ML-r²SCAN gives orthorhombic Ge₂IrMg₂Ru (space group #26) a lowest plasmon of 19.1 eV.

ML-r²SCAN predicts that hexagonal BGe₃V₅ (space group #193) has a lowest plasmon of 20.5 eV.

ML-r²SCAN gives tetragonal Cu₈Ga₄NbTcTi₆ (space group #99) a lowest plasmon of 15.6 eV.

ML-r²SCAN gives AuPt2Cu2 (space group Pmmn) a lowest plasmon of 23.5 eV.

ML-r²SCAN gives orthorhombic Cu₅PtZn₃ (space group #44) a lowest plasmon of 12.8 eV.

ML-r²SCAN predicts that orthorhombic BNb₆SSeSi (space group #44) has a lowest plasmon of 21.4 eV.

ML-r²SCAN gives orthorhombic AgLa₄Sn (space group #70) a lowest plasmon of 11.1 eV.

ML-r²SCAN+rVV10 predicts that tetragonal Bi₂Rh₂Sr (space group #139) has a lowest plasmon of 12.3 eV.

ML-r²SCAN predicts that YAg (space group Pnma) has a lowest plasmon of 11.4 eV.

ML-r²SCAN gives tetragonal Ni₂P₂Sc (space group #139) a lowest plasmon of 19.7 eV.

ML-r²SCAN predicts that tetragonal Co₆FeIr₂Lu (space group #123) has a lowest plasmon of 17.0 eV.

ML-r²SCAN gives orthorhombic Au₂SnSr₂Zn (space group #72) a lowest plasmon of 10.3 eV.

ML-r²SCAN gives orthorhombic Co₁₆Ir₄Mn₈Ta₃V (space group #38) a lowest plasmon of 19.0 eV.

ML-r²SCAN gives Y3Pd3Ga8 (space group Immm) a lowest plasmon of 14.3 eV.

ML-r²SCAN predicts that triclinic Fe₂Si₂Ta₂Zr (space group #1) has a lowest plasmon of 20.3 eV.

ML-r²SCAN predicts that rhombohedral Au₃Co₂Cu₆HgLa₈ (space group #160) has a lowest plasmon of 11.3 eV.

ML-r²SCAN gives MgGa2Pt2Rh3 (space group R3m) a lowest plasmon of 18.4 eV.

ML-r²SCAN predicts that orthorhombic PTaV (space group #71) has a lowest plasmon of 22.4 eV.

ML-r²SCAN predicts that hexagonal GeHf₅Sn₃ (space group #193) has a lowest plasmon of 17.3 eV.

ML-r²SCAN gives monoclinic Mo₃Ta₅ (space group #10) a lowest plasmon of 17.3 eV.

ML-r²SCAN predicts that rhombohedral As₄Hf₅Te₈Zr₅ (space group #166) has a lowest plasmon of 18.5 eV.

ML-r²SCAN predicts that NdOs₂ Laves phase has a lowest plasmon of 14.5 eV.

ML-r²SCAN predicts that orthorhombic Al₄Ca₂NpZn₂ (space group #65) has a lowest plasmon of 13.0 eV.

ML-r²SCAN predicts that monoclinic In₅Ni₂Y₄ (space group #10) has a lowest plasmon of 12.6 eV.

ML-r²SCAN gives Y8Mg4Sn7 (space group Pmmm) a lowest plasmon of 13.5 eV.

ML-r²SCAN+U+rVV10 predicts that tetragonal ClI₄MnTl₂ (space group #123) has a lowest plasmon of 2.9 eV.

ML-r²SCAN gives monoclinic As₂NbSb₉Sc₁₅Ti₃ (space group #6) a lowest plasmon of 16.6 eV.

ML-r²SCAN gives orthorhombic ScTeTi (space group #63) a lowest plasmon of 17.1 eV.

ML-r²SCAN predicts that orthorhombic GaRu (space group #62) has a lowest plasmon of 19.8 eV.

ML-r²SCAN predicts that monoclinic Ca₂NbNi (space group #11) has a lowest plasmon of 10.4 eV.

ML-r²SCAN gives tetragonal Ge₄Ni₄WZr₂ (space group #131) a lowest plasmon of 19.1 eV.

ML-r²SCAN gives monoclinic Mo₃V₂W₂ (space group #12) a lowest plasmon of 11.3 eV.